Estimated by a model fitted to DFT

formula & space group & system & theory & result \\
\hline
AlN & - & $\mathrm{Lu_{Al}}$–$\mathrm{Va_{Al}}$ center & ML-predicted HSE06 & E$_b$ for Fermi energy at the valence band edge (energy released on pairing) 0.1 eV \\
GaAs & - & $\mathrm{P_{As}}$–$\mathrm{Li_{i}}$ center & ML-estimated HSE06 & E$_b$ for ($\mathrm{P_{As}}$–$\mathrm{Li_{i}}$)$^{+}$ formed from $\mathrm{P_{As}}^{0}$ + $\mathrm{Li_{i}}^{+}$ (energy released on pairing) -0.07 eV \\
cuprite Cu$_2$O & - & $\mathrm{As_{Cu}}$–$\mathrm{I_{O}}$ center & ML-HSE06 & E$_b$ for ($\mathrm{As_{Cu}}$–$\mathrm{I_{O}}$)$^{+}$ formed from $\mathrm{As_{Cu}}^{0}$ + $\mathrm{I_{O}}^{+}$ (energy released on pairing) 0.69 eV \\
InGaZnO$_4$ & P2/m, monoclinic & $\mathrm{P_{In}}$–$\mathrm{Va_{Zn}}$ center, ordered alloy structure & ML-predicted HSE06 & E$_b$ for ($\mathrm{P_{In}}$–$\mathrm{Va_{Zn}}$)$^{2+}$ formed from $\mathrm{P_{In}}^{2+}$ + $\mathrm{Va_{Zn}}^{0}$ (energy released on pairing) 0.6 eV \\
C & Fd$\bar{3}$m, cubic & $\mathrm{Al_{C}}$–$\mathrm{Fe_{i}}$ center & ML-predicted HSE06 & E$_b$ for Fermi energy at mid-gap (energy released on pairing) 1.72 eV \\
diamond cubic Si & Fd-3m & Pd on Si's site next to interstitial O & surrogate HSE06 & E$_b$ for ($\mathrm{Pd_{Si}}$–$\mathrm{O_{i}}$)$^{+}$ formed from $\mathrm{Pd_{Si}}^{+}$ + $\mathrm{O_{i}}^{0}$ (energy released on pairing) 0.36 eV \\
cassiterite (SnO$_2$) & - & $\mathrm{Fe_{Sn}}$–$\mathrm{Ga_{Sn}}$ center & ML-estimated HSE06 & E$_b$ for ($\mathrm{Fe_{Sn}}$–$\mathrm{Ga_{Sn}}$)$^{-}$ formed from $\mathrm{Fe_{Sn}}^{0}$ + $\mathrm{Ga_{Sn}}^{-}$ (energy released on pairing) 0.08 eV \\
baddeleyite-type HfO$_2$ & - & $\mathrm{W_{Hf}}$–$\mathrm{W_{Hf}}$ center & ML-HSE06 & E$_b$ for Fermi energy at mid-gap (energy released on pairing) 0.09 eV \\
C-type Sc$_2$O$_3$ & - & $\mathrm{C_{O}}$–$\mathrm{Li_{Sc}}$ center & ML-predicted HSE06 & E$_b$ for neutral defects (energy released on pairing) 6.04 eV \\
BN & F$\bar{4}$3m, cubic & $\mathrm{Y_{B}}$–$\mathrm{Na_{i}}$ center & estimated HSE06 & E$_b$ for ($\mathrm{Y_{B}}$–$\mathrm{Na_{i}}$)$^{-}$ formed from $\mathrm{Y_{B}}^{0}$ + $\mathrm{Na_{i}}^{0}$ + e⁻ (energy released on pairing) 1.15 eV \\
Si2N2O & Cmc21 & interstitial H next to interstitial Na & ML-predicted HSE06 & E$_b$ for ($\mathrm{H_{i}}$–$\mathrm{Na_{i}}$)$^{2+}$ formed from $\mathrm{H_{i}}^{+}$ + $\mathrm{Na_{i}}^{+}$ (energy released on pairing) -0.61 eV \\
monoclinic Ga$_2$O$_3$ & - & $\mathrm{Hf_{Ga}}$–$\mathrm{K_{i}}$ center & estimated HSE06 & E$_b$ for ($\mathrm{Hf_{Ga}}$–$\mathrm{K_{i}}$)$^{2+}$ formed from $\mathrm{Hf_{Ga}}^{+}$ + $\mathrm{K_{i}}^{+}$ (energy released on pairing) -0.34 eV \\
2H-MoS$_2$ & - & $\mathrm{Cl_{S}}$–$\mathrm{W_{Mo}}$ center & ML-predicted HSE06 & E$_b$ for ($\mathrm{Cl_{S}}$–$\mathrm{W_{Mo}}$)$^{+}$ formed from $\mathrm{Cl_{S}}^{+}$ + $\mathrm{W_{Mo}}^{0}$ (energy released on pairing) -0.01 eV \\
rhombohedral perovskite LaAlO$_3$ & - & $\mathrm{As_{Al}}$–$\mathrm{Mg_{La}}$ center & surrogate HSE06 & E$_b$ for neutral defects (energy released on pairing) 3.13 eV \\
quartz (SiO$_2$) & P3$_2$21, trigonal & $\mathrm{Ag_{Si}}$–$\mathrm{Va_{O}}$ center & surrogate HSE06 & E$_b$ for neutral defects (energy released on pairing) 5.7 eV \\
GaN & - & Sr incorporated on the Ga sublattice paired with an interstitial vanadium atom & ML-HSE06 & E$_b$ for ($\mathrm{Sr_{Ga}}$–$\mathrm{vanadium_{i}}$)$^{2+}$ formed from $\mathrm{Sr_{Ga}}^{-}$ + $\mathrm{vanadium_{i}}^{3+}$ (energy released on pairing) 1.94 eV \\
monoclinic ZrO2 & P21/c & Sc on Zr's site next to Te on O's site & ML-HSE06 & E$_b$ for ($\mathrm{Sc_{Zr}}$–$\mathrm{Te_{O}}$)$^{3+}$ formed from $\mathrm{Sc_{Zr}}^{-}$ + $\mathrm{Te_{O}}^{4+}$ (energy released on pairing) 1.67 eV \\
4H-SiC & - & $\mathrm{Pt_{Si}}$–$\mathrm{N_{i}}$ center & ML-predicted HSE06 & E$_b$ for Fermi energy at the valence band edge (energy released on pairing) 0.81 eV \\
tetragonal SrTiO$_3$ & I4/mcm, tetragonal & $\mathrm{C_{Sr}}$–$\mathrm{C_{Sr}}$ center & estimated HSE06 & E$_b$ for neutral defects (energy released on pairing) 1.6 eV \\
InP & - & $\mathrm{Ca_{In}}$–$\mathrm{Va_{In}}$ center & ML-predicted HSE06 & E$_b$ for ($\mathrm{Ca_{In}}$–$\mathrm{Va_{In}}$)$^{-}$ formed from $\mathrm{Ca_{In}}^{-}$ + $\mathrm{Va_{In}}^{0}$ (energy released on pairing) 0.52 eV \\
beta-Si3N4 & P63/m & Sn on Si's site next to interstitial vanadium (V, which isn't a vacancy) & estimated HSE06 & E$_b$ for Fermi energy at the conduction band edge (energy released on pairing) 0.11 eV \\
2H-WSe$_2$ & - & $\mathrm{Ti_{W}}$–$\mathrm{F_{i}}$ center & ML-HSE06 & E$_b$ for ($\mathrm{Ti_{W}}$–$\mathrm{F_{i}}$)$^{3-}$ formed from $\mathrm{Ti_{W}}^{2-}$ + $\mathrm{F_{i}}^{-}$ (energy released on pairing) -0.66 eV \\
diamond-cubic Ge & Fd-3m & Ta on Ge's site next to interstitial Li & surrogate HSE06 & E$_b$ for ($\mathrm{Ta_{Ge}}$–$\mathrm{Li_{i}}$)$^{0}$ formed from $\mathrm{Ta_{Ge}}^{+}$ + $\mathrm{Li_{i}}^{+}$ + 2 e⁻ (energy released on pairing) 0.05 eV \\
wurtzite ZnO & P63mc & interstitial H next to interstitial Li & surrogate HSE06 & E$_b$ for neutral defects (energy released on pairing) -0.32 eV \\
c-In$_2$O$_3$ & - & $\mathrm{Mo_{In}}$–$\mathrm{Cr_{i}}$ center & estimated HSE06 & E$_b$ for ($\mathrm{Mo_{In}}$–$\mathrm{Cr_{i}}$)$^{6+}$ formed from $\mathrm{Mo_{In}}^{3+}$ + $\mathrm{Cr_{i}}^{3+}$ (energy released on pairing) -2.72 eV \\
α-Al2O3 & R-3c & Ge on Al's site next to interstitial Na & ML-estimated HSE06 & E$_b$ for Fermi energy at the conduction band edge (energy released on pairing) 1.36 eV \\
anatase TiO2 & I41/amd & Sn on Ti's site next to interstitial Mn & estimated HSE06 & E$_b$ for ($\mathrm{Sn_{Ti}}$–$\mathrm{Mn_{i}}$)$^{0}$ formed from $\mathrm{Sn_{Ti}}^{0}$ + $\mathrm{Mn_{i}}^{0}$ (energy released on pairing) 0.02 eV \\
α-quartz GeO$_2$ & P3$_1$21, trigonal & $\mathrm{H_{i}}$–$\mathrm{H_{i}}$ center & estimated HSE06 & E$_b$ for ($\mathrm{H_{i}}$–$\mathrm{H_{i}}$)$^{0}$ formed from $\mathrm{H_{i}}^{-}$ + $\mathrm{H_{i}}^{+}$ (energy released on pairing) 2.64 eV \\
GaP & - & $\mathrm{Ni_{i}}$–$\mathrm{Ni_{i}}$ center & surrogate HSE06 & E$_b$ for Fermi energy at the conduction band edge (energy released on pairing) 0.3 eV \\
cubic BAs & F$\bar{4}$3m, cubic & $\mathrm{Y_{B}}$–$\mathrm{C_{i}}$ center & ML-HSE06 & E$_b$ for Fermi energy at the conduction band edge (energy released on pairing) 0.46 eV \\
A-La$_2$O$_3$ & - & $\mathrm{Ge_{La}}$–$\mathrm{K_{i}}$ center & estimated HSE06 & E$_b$ for ($\mathrm{Ge_{La}}$–$\mathrm{K_{i}}$)$^{2+}$ formed from $\mathrm{Ge_{La}}^{+}$ + $\mathrm{K_{i}}^{+}$ (energy released on pairing) 0.43 eV \\
2H-WS$_2$ & - & $\mathrm{Ga_{W}}$–$\mathrm{Si_{W}}$ center & estimated HSE06 & E$_b$ for ($\mathrm{Ga_{W}}$–$\mathrm{Si_{W}}$)$^{0}$ formed from $\mathrm{Ga_{W}}^{0}$ + $\mathrm{Si_{W}}^{0}$ (energy released on pairing) 0.36 eV \\